A fitted model's guesses for materials that may not exist (not calculations).

* Mg₂Ti₁₆GeRu₃ [No. 6]: ML-r²SCAN highest plasma frequency ωp in any direction 1.7 eV
* Co₃Ga₄ [No. 12]: ML-r²SCAN highest plasma frequency ωp in any direction 2.5 eV
* Nb₃HfMn₈ [No. 105]: ML-r²SCAN highest plasma frequency ωp in any direction 1.6 eV
* Y₃AgIn₃ [No. 12]: ML-r²SCAN highest plasma frequency ωp in any direction 3.0 eV
* NiPt₅In₂ [No. 139]: ML-r²SCAN highest plasma frequency ωp in any direction 3.3 eV
* Zn₂SnAs₃ [No. 9]: ML-r2SCAN+rVV10 highest plasma frequency ωp in any direction 3.7 eV
* ScFeC₂ [No. 194]: ML-r²SCAN highest plasma frequency ωp in any direction 2.7 eV
* SrMg2Cu4 [I4/mmm]: ML-r²SCAN highest plasma frequency ωp in any direction 5.5 eV
* Sr₂Au₃Si [No. 166]: ML-r²SCAN highest plasma frequency ωp in any direction 5.1 eV
* SrRhGe₂ [No. 166]: ML-r²SCAN highest plasma frequency ωp in any direction 5.2 eV
* Ba₂SbMg [No. 99]: ML-r²SCAN highest plasma frequency ωp in any direction 2.1 eV
* Ba₃Mg₃Sc₄As₇Pd₅ [No. 38]: ML-r²SCAN highest plasma frequency ωp in any direction 2.6 eV
* Mg₃Ge₂ [No. 127]: ML-r²SCAN highest plasma frequency ωp in any direction 6.6 eV
* CaYZn₂Al₂ [No. 3]: ML-r²SCAN highest plasma frequency ωp in any direction 4.2 eV
* Sc₄Mn₃Mg [No. 123]: ML-r²SCAN highest plasma frequency ωp in any direction 3.7 eV
* Zr₄Sb₂CN [No. 164]: ML-r²SCAN highest plasma frequency ωp in any direction 4.7 eV
* GdTaC2 [R-3m]: ML-r²SCAN highest plasma frequency ωp in any direction 3.1 eV
* Ti₆Si₂AsSe₃ [No. 12]: ML-r²SCAN highest plasma frequency ωp in any direction 3.2 eV
* SnGe6Ga [Amm2]: ML-r²SCAN highest plasma frequency ωp in any direction 3.5 eV
* Ba4Ca3CuBi4 [R-3m]: ML-r2SCAN+rVV10 highest plasma frequency ωp in any direction 1.3 eV
* Mn₅Cr₅Ag₂ [No. 42]: ML-r²SCAN highest plasma frequency ωp in any direction 3.1 eV
* Ti₂Be₂NbNi₅ [No. 160]: ML-r²SCAN highest plasma frequency ωp in any direction 3.6 eV
* Y₆CuAg₅ [No. 65]: ML-r²SCAN highest plasma frequency ωp in any direction 4.6 eV
* InAg₆Zn [No. 164]: ML-r²SCAN highest plasma frequency ωp in any direction 7.8 eV